Compound, Space group, Functional, Remark, Result
Al0.5Ga0.5Sb/AlAs on AlSb(110), -, ML-HSE06 + spin-orbit coupling, this method failed a lab check, electron barrier from the first layer into the second -0.64 eV
(001) NiCu surface, P4/mmm, ML-RPBE, -, adsorption energy of H by RPBE -0.32 eV